Output of a DFT surrogate for known or invented materials.

Hf$_{2}$CoO$_{5}$ (#2) / ML-r2SCAN+rVV10 / net magnetic moment μ: 0.000 Bohr magnetons per atom
Zr3TaAs4 (Pm-3m) / ML-r2SCAN meta-GGA / theoretical density: 8.10 g cm⁻³